Surrogate-model predictions for known or invented materials (not simulated directly).

When the (010) surface of NaCuMgSnS4 [Pc] is calculated with ML-r2SCAN, the IP is 4.9 eV.